Surrogate-model predictions

{"formula": "4H-SiC", "case": "indium in place of one silicon atom paired with a H_i interstitial", "xc": "surrogate HSE06", "complex binding energy, In_Si(-1) + H_i(-1) → In_Si–H_i(-2) [eV]": -0.37}